| crystal | space group | case | method | remark | result |
|---|---|---|---|---|---|
| In0.6875Al0.125Ga0.1875As/GaAs0.1875Sb0.8125 on GaAs(001) | - | - | ML-HSE06 + spin-orbit coupling | this method failed a lab check | hole barrier from the first layer into the second -0.79 eV |
| trigonal CdBr₂ | P3̄m1 | (0001)-oriented surface | ML-r²SCAN+rVV10 | - | ionization potential 7.52 eV |